Calculated results with some random noise added

approximate HSE06 hybrid DFT predicts that Na migration by the interstitial mechanism in ZrO2 (space group P21/c) (monoclinic, charge +1) has a migration barrier (within the (-1 0 2) plane) of 2.68 eV.